Estimates, from a fitted model

# ML-estimated C11 [GPa]; ML-estimated heat of formation [eV/at.]; ML-estimated bulk modulus B [GPa]; ML-estimated Young modulus [GPa]; ML-estimated coefficient of linear thermal expansion [10⁻⁶/K]
CuCl0.92O0.08 | 49.9, -0.68, 41.3, 27, 14
HfPt$_2$ | 283, -1.07, 209, 190, 9
trigonal BaO$_6$Ta$_2$ (space group #162) | 220, -3.23, 101, 140, 6.9
Pt$_{0.45}$Rh$_{0.55}$ | 396, -0.01, 272, 290, 9
Pd2Yb | 173, -0.84, 133, 110, 14
Pr$_{0.2}$Gd$_{0.8}$H$_3$O$_3$ | 107, -2.09, 71, 78, 16
Cd3Sc5 (space group I4/mcm) | 112, -0.30, 68, 90, 14
ordered K$_{0.5}$Rb$_{0.5}$Br | 34.1, -2.03, 14.4, 18, 38
Cu$_7$Ge | 184, -0.03, 135, 140, 17
NiGePbO5 | 199, -1.41, 135, 150, 7.9
O$_7$Te$_2$Tm$_2$ | 145, -2.47, 87, 100, 11
Cu0.97Au0.03 | 173, -0.01, 143, 130, 16
Sc$_5$SiW$_2$ | 159, -0.36, 100, 130, 9
Nb$_{0.75}$Ta$_{3.25}$Br$_{2.68}$ | 126, -0.58, 50, 72, 14
cubic O$_8$Te$_2$Zr (space group #198) | 185, -1.82, 96, 130, -2.2
PdRe$_4$ | 538, -0.09, 326, 440, 6.0
O$_{11}$Sm$_6$Te | 213, -3.33, 136, 150, 10
Ho0.8Zr0.2 | 82, -0.07, 46.6, 67, 10
Al$_{17}$C$_6$N$_9$ | 332, -0.96, 184, 280, 6.4
Ge$_{0.97}$Pd$_{0.03}$ | 112, 0.00, 70, 100, 10
Mo$_{0.41}$Nb$_{0.59}$ | 341, -0.11, 208, 180, 6.9
Mo$_3$As$_{5.3}$Te$_{1.7}$ | 219, -0.31, 131, 190, 10
Ti$_{1.81}$N$_{0.19}$ | 199, -0.44, 125, 160, 9
MoNbNi | 359, -0.17, 237, 250, 8
CoSTm$_4$ | 112, -0.85, 72, 90, 12
Ge$_{12}$Ti | 129, -0.06, 81, 120, 12
KLi$_2$ | 9.7, 0.01, 7.3, 5.9, 51
Nb$_{5.94}$Fe$_{7.06}$ | 307, -0.12, 217, 240, 9
Re$_{0.96}$V$_{0.04}$ | 570, -0.04, 367, 420, 6.5
CdF$_{20}$K$_3$P$_3$ | 28.8, -2.91, 15.1, 21, 29
Dy0.92Ho0.08 | 71, -0.06, 41.0, 60, 10
CeZn4Si12 | 158, -0.14, 89, 140, 9